Estimates for ideal, clean interfaces

formula & theory & remark & work of separation [J/m²] \\
\hline
Ni(110) [Fm-3m] on top of LaSeF(10-10) [P63/mmc] & estimated r2SCAN+rVV10 & this method failed a lab check: work of separation & 0.63 \\
I-4 Cu2ZnSnS4(100) on I41/amd In2S3(001) & estimated r2SCAN+rVV10 & - & 0.31 \\
Fm-3m ErSb(100) on P-3m1 PtS2(0001) & estimated r2SCAN+rVV10 & this method failed a lab check: work of separation & 0.68 \\
P41212 Ti5Si4(101) on P213 RhSi(110) & estimated r2SCAN+rVV10 & - & 3.45 \\